Machine-learning estimates for known or invented materials:

## indium oxybromide (#14)
ML-r2SCAN and r2SCAN+rVV10 results
ε(0): 9.1

## CaGeSe2 (#26)
ML-DFT-r2SCAN results
ε(0): 32.4

## MnGa2Se3S (Pc)
ML-DFT-r2SCAN results
ε(0): 9.0

## Sr3YMgScSe3O4 (C2/c)
ML-r2SCAN and r2SCAN+rVV10 results
ε(0): 16.0

## Rb6PbF8 (#148)
ML-PBE0 results
ε(0): 8.6

## Ca3ScNb2SbO12 (#2)
ML-DFT-r2SCAN results
ε(0): 31.9

## Co3O2F4 (#14)
ML-r2SCAN+U and HSE06 results
ε(0): 9.5

## Ba3CrV2O9 (C2/m)
ML-r2SCAN+U and HSE06 results
ε(0): 34.7

## BaMg2Y6O12 (P-6)
ML-PBE0 results
ε(0): 21.2

## FrBrOF4 (#62)
ML-DFT-r2SCAN results
ε(0): 5.54

## ordered Ca3MgSn1.5Ge0.5O8 (#1)
ML-DFT-HSE06 results
ε(0): 16.0

## Rb4ScHf2SnSbO12 (#156)
ML-DFT-r2SCAN results
ε(0): 14.1

## ordered CuSn0.5Ge0.5SeS (#12)
ML-DFT-r2SCAN results
ε(0): 26.0

## Na4SnS4 (Pnma)
ML-r2SCAN+rVV10 results
ε(0): 7.8

## Ba7Al4O13 (#14)
ML-r2SCAN+U and HSE06 results
ε(0): 17.5

## SrAcGaCeO6 (#11)
ML-PBE0 results
ε(0): 27.2

## beryllium fluoride (#217)
ML-PBE0 results
ε(0): 3.62

## CsHg2Br5 (#11)
ML-r2SCAN+rVV10 results
ε(0): 13.9

## Ag5BiSe4 (#71)
ML-r2SCAN+U and HSE06 results
ε(0): 43.6

## B2As8Se21 (#38)
ML-r2SCAN and r2SCAN+rVV10 results
ε(0): 10.3

## Sr5Gd3Se6O3F (#2)
ML-DFT-r2SCAN results
ε(0): 14.3

## Sn2TiO(SeO3)2ClF (#4)
ML-DFT-r2SCAN results
ε(0): 29.2

## Ag3Sc2AlO6 (#12)
ML-DFT-r2SCAN results
ε(0): 11.5

## H29C17N3O6 (#4)
ML-PBE0 results
ε(0): 3.71

## RaF2·H2O (Pnma)
ML-DFT-r2SCAN results
ε(0): 9.1

## Ca4Cu3O9 (P321)
ML-r2SCAN+U and HSE06 results
ε(0): 14.7

## sodium sulfide (#225)
ML-DFT-r2SCAN results
ε(0): 5.97

## barium oxalate (#2)
ML-r2SCAN and r2SCAN+rVV10 results
ε(0): 6.33

## BaIn2SiSe6 (#157)
ML-r2SCANh results
ε(0): 13.7

## ordered KYCd3.5Hg4.5Te10 (#31)
ML-r2SCAN and r2SCAN+rVV10 results
ε(0): 15.1

## vanadium(III) phosphate (#63)
ML-r2SCAN+U and HSE06 results
ε(0): 8.0

## Dy2Ta2B2Pd2O15 (#11)
ML-DFT-r2SCAN results
ε(0): 18.1